Learned estimates of DFT results for real and hypothetical materials (not calculations):

Calculations on NiZr2MgO6 (space group Immm, orthorhombic) (300 K) with ML-DFT-r2SCAN yield a median mean free path of heat-carrying phonons of 78 nm. Calculations on ordered YScZn0.5Cd0.5Se2S2 (space group P21/c, monoclinic) (300 K) with ML-r2SCAN+rVV10 yield a median mean free path of heat-carrying phonons of 16.4 nm.